Surrogate-model predictions

Within estimated r2SCAN+rVV10, hexagonal Hf (0001) on top of orthorhombic perovskite GdGaO3 (001) (remark: this method failed a lab check: work of separation) is found to have a work of separation of 3.47 J/m².